Crystal; Symmetry; Functional; Polaronic binding energy of a conduction electron [meV]
SnP2Se3S3; R3; ML-r2SCAN+rVV10 and r2SCAN; 14
Cd2SrCaAs2O; Immm; ML-r2SCAN+rVV10 and r2SCAN; 18
Ag2Al2Se3S; C2; ML-r2SCAN+rVV10 and r2SCAN; 14
Ca2ZrO4; Pbca; ML-r²SCAN; 243
Rb2Sr2CaB12H18; P2_1; ML-r²SCAN; 103
SrLa3ZnAlO8; Amm2; ML-r²SCAN; 155
CaB4O7; Pmn21; ML-r²SCAN; 364
CdMg3O4; P3m1; ML-r²SCAN; 89
BaTe3O7; P2_1/c; ML-r²SCAN; 240
Lu2HgSe4; Fd-3m; ML-r2SCAN+rVV10 and r2SCAN; 11
Mg3WO6; P1; ML-r²SCAN; 373
CsGdS2; P6_3/mmc; ML-r2SCAN+rVV10 and r2SCAN; 63
Sb2O5; Pmmn; ML-r²SCAN; 79
BiAsSe2S; R3m; ML-r2SCAN+rVV10 and r2SCAN; 12
Ba2SrB6C6; P-1; ML-r²SCAN; 44
Mg2Be3SeS4; I-4m2; ML-r²SCAN; 52
B2Si2O7; C2/m; ML-r²SCAN; 205
Ga2Mo3O12; P4_2/n; ML-r²SCAN; 328
NaDyTe2; R-3m; ML-r2SCAN+rVV10 and r2SCAN; 30
KPbF3; Pnma; ML-r2SCAN+rVV10 and r2SCAN; 216
NaSr4B5O12; Cc; ML-r²SCAN; 178
yttrium gallium garnet (Y3Ga5O12); -; ML-r²SCAN; 115
LaMoO4Cl; P4_2/nmc; ML-r²SCAN; 205
Li5GeP3; P2_1/c; ML-r2SCAN+rVV10 and r2SCAN; 49
LaLiSnSe3; P21/m; ML-r2SCAN+rVV10 and r2SCAN; 40
NaTa6CuO16; Pca2_1; ML-r²SCAN; 188
SrTi2O5; C2/c; ML-r²SCAN; 265
SrBi4O7; Pmn2_1; ML-r²SCAN; 113
Ba2GeSi3; Pnma; ML-r²SCAN; 19
La2SeS2; P-3m1; ML-r2SCAN+rVV10 and r2SCAN; 54
RbHoS2; P6_3/mmc; ML-r2SCAN+rVV10 and r2SCAN; 70
LiBi5Se8; F-43m; ML-r2SCAN+rVV10 and r2SCAN; 16